Estimates for ideal, clean interfaces

Crystal & Method & Remark & Work of separation [J/m²] \\
\hline
Pbam Ru5Si3(110) on Im-3m Nb(110) & ML-predicted r²SCAN+rVV10 & - & 4.88 \\
CuZn(110) on TiAl-ended Ti3AlC(001) (antiperovskite structure) & ML-predicted r²SCAN+rVV10 & this method has passed no lab check, and failed one on pairs that react & 2.72 \\
tetragonal Ta₂Ni (110)/cubic CsCl (100) interface & ML-predicted r²SCAN+rVV10 & this method failed a lab check: work of separation & 0.97 \\
Pb (001) on a PbWO₄ (001) (scheelite structure) substrate & ML-predicted r²SCAN+rVV10 & this method failed a lab check: a work of adhesion's change between two substrates & 0.42 \\
monoclinic BaO₂H₂ (001)/rhombohedral La₂GeI₂ (0001) interface & ML-predicted r²SCAN+rVV10 & - & 0.28 \\
hexagonal Tm (0001)/orthorhombic Pd₂B (010) interface & ML-predicted r²SCAN+rVV10 & - & 3.86 \\
cubic Ti₃AlC (100)/tetragonal ZnGeAs₂ (110) interface & ML-predicted r²SCAN+rVV10 & this method failed a lab check: work of separation & 2.22 \\
cubic Bi₂Ru₂O₇ (110)/cubic YZn (110) interface & ML-predicted r²SCAN+rVV10 & - & 4.36 \\
rhombohedral HgIn (011̄2)/rhombohedral Sb₂Te₃ (0001) interface & ML-predicted r²SCAN+rVV10 & this method failed a lab check: work of separation & 0.5 \\
W(110) on GeO2(101) (rutile structure) & ML-predicted r²SCAN+rVV10 & this method failed a lab check: a work of adhesion's change between two substrates & 3.18 \\
cubic ZrRu (110)/hexagonal Dy (0001) interface & ML-predicted r²SCAN+rVV10 & - & 3.21 \\
cubic NiSi₂ (110)/cubic Ba₃SnO (110) interface & ML-predicted r²SCAN+rVV10 & - & 1.21 \\